Estimates, from a fitted model

# ML-estimated band gap energy [eV]; ML-estimated Debye temperature [K]; ML-estimated volume modulus [GPa]; ML-estimated room-temperature thermal conductivity [W/m·K]
Cs₀.₉₇Rb₀.₀₃Tl₀.₉Cl₃ 2.5 135 17 0.483
Ca1.22Yb0.001MgSi1.779O6 (C2/c) 7.7 662 110 4.83
Cu₁.₈₅Ag₀.₁₅HgSnSe₄ 0.60 200 59 1.40
Br3 K1 Ni1 2.6 159 20 1.01
In4 Pb1 Se7 1.7 175 30 0.65
Ge₀.₃₅TeP₀.₆₅ 0.60 203 34 1.46
InP₀.₆Sb₀.₄ (F4̄3m) 0.59 246 60 7.7
Cd1 Ge3 Rb2 Se8 2.2 165 19 0.60